Machine-learning estimates, not calculations

* 4H-SiC, Ti(i)(0): ML-predicted r2SCAN migration barrier 2.7 eV